RbLuTe6Cl2O13 in P3m1 by ML-HSE -> static dielectric constant 22